| Crystal | Theory | Remark | Result |
|---|---|---|---|
| Ir(001) on NaCl(001) (rock salt structure) | ML-r2SCAN+rVV10 with HSE06 band edges | - | Φ_Bn 3.2 eV |
| (SiO2)0.53(HfO2)0.24(TiO2)0.23 glass | ML-r2SCAN with HSE06's shift | a learned potential made the glass; this method failed a lab check | estimated Tauc gap 4.6 eV |